Surrogate-model predictions

- ZnO [P63mc], Re atom at an interstitial site in charge state +4, wurtzite: estimated r2SCAN migration enthalpy 1.42 eV
- CaF2 [Fm-3m], S_int with charge -2, fluorite-type: ML-r2SCAN kinetic barrier to long-range diffusion 1.02 eV
- ZrO2, Ta_i with charge +5, tetragonal: ML-predicted HSE06 kinetic barrier to long-range diffusion 2.69 eV
- ZnSe [F-43m], vacancy-mediated F diffusion, zinc-blende, on Se's site, paired with a vacancy of Se, charge -1: surrogate r2SCAN migration energy 2.3 eV
- θ-Al2O3, 0 state of interstitial Mg atoms: estimated r2SCAN migration energy 0.59 eV
- CdTe [F-43m], interstitial S atom in charge state +1, zinc-blende: surrogate r2SCAN migration enthalpy 0.58 eV
- SiC [P63mc], interstitial Bi atoms [+1], 4H: ML-predicted HSE06 migration barrier 2.83 eV
- GaN [P63mc], vacancy-mediated Zr diffusion, wurtzite, on Ga's site, paired with a vacancy of Ga, charge -2: ML-estimated r2SCAN migration energy 2.34 eV
- ZnS [F-43m], Al migration by the interstitial mechanism, zinc-blende, charge +1: ML-estimated r2SCAN migration barrier 1.07 eV
- rutile TiO2, Fe in interstitial configuration in the +1 charge state: surrogate r2SCAN migration barrier 0.54 eV
- zinc-blende BAs, vacancy-assisted Mo on B sites (with V_B) in charge state +1: surrogate HSE06 rate-limiting migration barrier 3.98 eV
- Y2O3 [Ia-3], Si in interstitial configuration carrying total charge -2, bixbyite: ML-r2SCAN migration barrier 1.59 eV